Surrogate-model predictions (not first-principles results)

Compound & Space group & Functional & Formation energy [eV atom⁻¹] \\
\hline
CaNi₂Al₈O₁₅ & #36 & ML-r2SCAN+U & -3.05 \\
Sm₂RuIr₃ & #194 & ML-r²SCAN & -0.69 \\
VAgBSe₇ & #122 & ML-r2SCAN+rVV10 & -0.25 \\
CsBa₄YC₂O₁₂ & #1 & ML-r²SCAN & -2.53 \\
Ge₃O₃N₂ & #2 & ML-r²SCAN & -1.03 \\
VPt₂ & #139 & ML-r²SCAN & -0.60 \\
La₃PdSi₂ & #14 & ML-r²SCAN & -0.81 \\
Cs₂CaCdI₆ & #164 & ML-r2SCAN+rVV10 & -1.50 \\
Pa₃Al₆Ni₂SbPd₉ & #156 & ML-r²SCAN & -0.73 \\
WSbO₄ & #33 & ML-r2SCAN+rVV10 & -1.91 \\
Cu2MgSiSeS3 & Pmn21 & ML-HSE06+D3 & -0.79 \\
InCuO & P-62m & ML-r²SCAN & -0.76 \\
La₈GeZn₂ & #166 & ML-r²SCAN & -0.26 \\
Ca₃ThCrN₅ & #143 & ML-r²SCAN & -1.26 \\
Ti₃Rh & #71 & ML-r²SCAN & -0.47 \\
Ca₂AgTa₃ & #69 & ML-r²SCAN & 0.16 \\